Task: estimate the ML-r2SCAN with HSE06 band edges result for the I_O defect in γ-magnesium orthosilicate (growth conditions giving the lowest defect formation energy) (remark: further charges may be stable).
Answer: defect formation energy at mid-gap 5.38 eV

Q: What does ML-r2SCAN give for BeAl2Si28 (space group P1)?
A: The predicted E_gap is 0.55 eV.

Q: What does ML-r2SCAN give for a (100)-oriented lithium chloride surface (space group F-43m)?
A: The ionization energy is 7.72 eV.

Task: estimate the ML-r2SCAN result for Ca7Ti2Ta4O21 (space group R-3m).
Answer: ε∞ 4.67

Task: estimate the ML-r2SCAN result for Sr4InGa2 (space group R-3m).
Answer: formation enthalpy -0.36 eV/atom

Task: estimate the ML-r2SCAN+rVV10 result for the (100) surface of YSc7Al14Ge7C (space group P1).
Answer: WF 4.13 eV

Q: What does ML-r2SCAN give for glassy Si0.86Ti0.14O2 (remark: a learned potential made the glass)?
A: The static relative permittivity εr is 4.53.

Task: estimate the ML-r2SCAN+rVV10 result for Si2Ge4Te7Se6 (space group Cmmm).
Answer: plasma frequency 1.61 eV